Machine-learning estimates, not calculations

| formula | theory | remark | work of separation [J m-2] |
|---|---|---|---|
| hexagonal V2AlC (0001)/cubic Yb (100) | ML-predicted r2SCAN+rVV10 | - | 2.58 |
| tetragonal AgAuF4 (110)/cubic GaP (110) | ML-predicted r2SCAN+rVV10 | - | 1.54 |
| orthorhombic LaScO3 (100)/orthorhombic NdScO3 (001) | ML-predicted r2SCAN+rVV10 | - | 2.85 |
| hexagonal NbAu2 (10-10)/cubic VIr3 (111) | ML-predicted r2SCAN+rVV10 | - | 5.2 |
| Ce (111)–LiAlO2 (100) interface | ML-predicted r2SCAN+rVV10 | this method failed a lab check: a work of adhesion's change between two substrates | 0.63 |
| monoclinic TaSe3 (001)/cubic PrH2 (111) | ML-predicted r2SCAN+rVV10 | - | 1.48 |
| Pm-3m NbIr3(110) on Fdd2 Y3Ge5(011) | ML-predicted r2SCAN+rVV10 | - | 3.99 |
| rhombohedral CdCN2 (11-20)/cubic Ge (110) | ML-predicted r2SCAN+rVV10 | - | 1.11 |
| tetragonal In (101)/orthorhombic Mo2C (010) | ML-predicted r2SCAN+rVV10 | - | 2.64 |
| I4/mmm WSi2(001) on Pnma ThSe2(001) | ML-predicted r2SCAN+rVV10 | this method failed a lab check: work of separation | 1.43 |
| hexagonal AuSn (10-10)/cubic GaAs (100) | ML-predicted r2SCAN+rVV10 | this method failed a lab check: work of separation | 1.34 |
| trigonal MgBe2N2 (10-11)/tetragonal NdOBr (001) | ML-predicted r2SCAN+rVV10 | - | 0.32 |
| orthorhombic Mo2C (010)/trigonal Te (10-10) | ML-predicted r2SCAN+rVV10 | this method failed a lab check: work of separation | 2.32 |
| hexagonal Ta2GaC (0001)/hexagonal NiAs (10-11) | ML-predicted r2SCAN+rVV10 | - | 4.14 |
| cubic NdS (100)/tetragonal LuPO4 (110) | ML-predicted r2SCAN+rVV10 | this method failed a lab check: work of separation | 0.84 |
| hexagonal MoTe2 (0001)/tetragonal ScVO4 (100) | ML-predicted r2SCAN+rVV10 | - | 0.37 |
| tetragonal Sr2ZnN2 (001)/cubic SrCl2 (110) | ML-predicted r2SCAN+rVV10 | - | 0.5 |
| rhombohedral Ni3Se2 (11-20)/orthorhombic LaLuO3 (100) | ML-predicted r2SCAN+rVV10 | this method failed a lab check: work of separation | 1.75 |
| cubic NdCd (110)/tetragonal Sr2TiO4 (001) | ML-predicted r2SCAN+rVV10 | this method failed a lab check: work of separation | 1.13 |
| hexagonal LaZn5 (10-10)/cubic Nb (110) | ML-predicted r2SCAN+rVV10 | - | 3.08 |
| hexagonal WC (10-11)/monoclinic Pt3Si (11-1) | ML-predicted r2SCAN+rVV10 | - | 4.3 |
| Pnma TiSi(001) on I4/mmm NbGa3(101) | ML-predicted r2SCAN+rVV10 | - | 3.01 |
| orthorhombic Si2N2O (110)/rhombohedral InBO3 (10-11) | ML-predicted r2SCAN+rVV10 | - | 1.7 |
| cubic Pd3Sn (111)/cubic MgPd (111) | ML-predicted r2SCAN+rVV10 | - | 2.68 |